Estimates, from a fitted model

For each compound: ML-estimated band gap E_g [electronvolts]; ML-estimated thermal conductivity [W/mK]; ML-estimated shear modulus [GPa]
CsSbPbSe<sub>1.67</sub>S<sub>1.33</sub>, 1.44 0.363 10.5
RbYb<sub>0.8</sub>Tm<sub>0.2</sub>Se<sub>2</sub> (R-3m, rhombohedral), 2.01 1.32 20.7
double perovskite FeIrLa<sub>2</sub>O<sub>6</sub>, 0.98 3.19 54
Cu<sub>2</sub>Fe<sub>0.94</sub>Cd<sub>0.06</sub>SnS<sub>4</sub>, 1.41 2.96 26.3
Ba<sub>0.11</sub>Sr<sub>0.89</sub>TiO<sub>3</sub> (Pm-3m, cubic), 3.24 7.3 109
Ni<sub>2</sub>O<sub>3</sub>Pr<sub>2</sub>Se<sub>2</sub>, 0.96 2.73 44.0
In<sub>0.92</sub>Mg<sub>0.08</sub>TaO<sub>4</sub>, 4.64 4.97 78
La<sub>0.9</sub>Bi<sub>0.1</sub>F<sub>3</sub>, 6.85 1.86 36.0